Surrogate-model predictions

Compound, Theory, Remark, Interfacial work of separation [J/m²]
film of Al(111) on tetragonal MoO₂(101), estimated r2SCAN+rVV10, -, 2.33
film of W₂C(010) on Ca(111), estimated r2SCAN+rVV10, -, 3.04
film of CuScS₂(112̄0) on CaO₂H₂(0001), estimated r2SCAN+rVV10, -, 0.55
Ni₂B(101) (CuAl2 structure)/CuAu(101) interface, estimated r2SCAN+rVV10, "this method has passed no lab check, and failed one on pairs that react", 3.27
film of Mo₂B(001) on Fe₄N(100), estimated r2SCAN+rVV10, -, 6.51
film of LaSn₃(100) on MgWO₄(010), estimated r2SCAN+rVV10, this method failed a lab check: work of separation, 1.1
P42/nmc Nb4O5(101) on Cmcm Pd3Te2(110), estimated r2SCAN+rVV10, -, 2.01
film of RbO(001) on LiF(100), estimated r2SCAN+rVV10, -, 0.16